compound; symmetry; system; method; remark; result
ZnS(110) covered by BaGe6; -; -; ML-r2SCAN meta-GGA; -; interface energy -0.5 J m⁻²
KBiCaCl6; Pm; -; ML-HSE06 hybrid DFT; -; predicted bandgap 4.9 eV
RbNdO2; R-3m; at T = 300 K; ML-r2SCAN meta-GGA; -; k_L (no isotope scattering) 6 W/(m·K)
film of MgS(100) on LaTaO4(100); -; -; ML-r2SCAN+rVV10 with HSE06 band edges; -; valence band offset E_v(MgS) − E_v(LaTaO4) 2.2 eV
Be4ZnO5; R3m; -; ML-GW (G₀W₀@HSE06); -; predicted bandgap 7.1 eV
amorphous Te87Y13 oxynitride with 43% N; -; -; ML-r2SCAN+rVV10; a learned potential made the glass; formation energy per atom -0.9 eV per atom
AlGe2Se6; C222; (111) surface; ML-r2SCAN+rVV10; -; electron work function 5.5 eV
KNbO3/AgNbO3 heterojunction, coherently strained to (001)-oriented SrHf0.5Sn0.5O3; -; -; an ML model of a dielectric-dependent hybrid+SOC; this method failed a lab check; conduction band offset E_c(AgNbO3) − E_c(KNbO3) 0.0 eV
non-crystalline 37.9Al2O3-46.9SnO2-15.2GeO2 (mol%); -; -; ML-r2SCAN+rVV10; a learned potential made the glass; Young's modulus of elasticity 143 GPa
Sc(NH3)(NH2)F2; P2_1/c; -; ML-r2SCAN+rVV10; -; formation energy -1.6 eV per atom
LaCu2(10-10)/CaAgP(10-10) interface; -; -; ML-r2SCAN+rVV10 with HSE06 band edges; this method failed a lab check; electron Schottky barrier 0.1 eV
Sr2CuFeO3Se; P4/nmm; (100) surface; ML-r2SCAN meta-GGA; -; ionization potential 3.3 eV
SiO2; P42/nmc; interstitial Si; ML-HSE06 hybrid DFT; further charges may be stable; charge-state transition level (+1/0) referenced to the VBM 4.9 eV
CaZnGeO4·H2O; Cc; (010) surface; ML-r2SCAN+rVV10; -; ionization potential 6.1 eV
TiN(110)/single-layer PdSe2 junction; -; -; ML-r2SCAN+rVV10; -; unrelaxed separation energy per unit area 2.7 J m⁻²
Mg2CdO3; Cmc2_1; -; ML-HSE06 hybrid DFT; -; clamped-ion dielectric permittivity ε(∞) 3.2